# Approximate values from a learned model for real and hypothetical materials (not first-principles results)

[ML-r2SCAN meta-GGA] Na2In4Fe2Co (No. 189): energy of the lowest plasmon mode = 12 eV
[ML-r2SCAN meta-GGA] In6CuAg3Sn6Rh2 (P1): energy of the lowest plasmon mode = 12 eV
[ML-r2SCAN meta-GGA] Zn3Mn4Al (No. 123): energy of the lowest plasmon mode = 15 eV
[ML-r2SCAN meta-GGA] ScTaMn (No. 63): energy of the lowest plasmon mode = 17 eV
[ML-r2SCAN meta-GGA] La2CoGa3 (No. 8): energy of the lowest plasmon mode = 13 eV
[ML-r2SCAN meta-GGA] Rb6Ga7Au7 (No. 2): energy of the lowest plasmon mode = 9 eV
[ML-r2SCAN meta-GGA] Pd6Sn2Ge (P-62m): energy of the lowest plasmon mode = 14 eV
[ML-r2SCAN meta-GGA] La2AlSi3 (No. 44): energy of the lowest plasmon mode = 14 eV
[ML-r2SCAN meta-GGA] Mg2Pd2Ag (No. 127): energy of the lowest plasmon mode = 8 eV
[ML-r2SCAN meta-GGA] Sc2Pd3Zn4 (No. 84): energy of the lowest plasmon mode = 12 eV
[ML-r2SCAN meta-GGA] HfPtAl5 (No. 123): energy of the lowest plasmon mode = 17 eV
[ML-r2SCAN meta-GGA] AgZn5Al2 (No. 55): energy of the lowest plasmon mode = 13 eV